Estimates, from a fitted model

Columns: ML-estimated fundamental gap [electronvolts]; ML-estimated Debye temperature θ_D [K]; ML-estimated formation enthalpy [eV/atom]; ML-estimated shear modulus [gigapascals]
EuMn3Fe4O12: 1.17 541 -2.04 80
Sr2Ni0.9Mg0.1WO6: 3.18 424 -2.66 70
Cs2Rb3SiP3 (Pnma): 1.66 151 -0.58 7.9
Bi4Ca7Se13: 1.08 221 -1.37 25
AgIn2LiS4: 2.44 240 -0.81 17
Ti0.6Ge0.4Se1.38S0.62: 0.62 235 -0.92 21
O3Pb4: 1.64 145 -0.97 15
In0.99Ga0.01Sb: 0.20 206 -0.15 22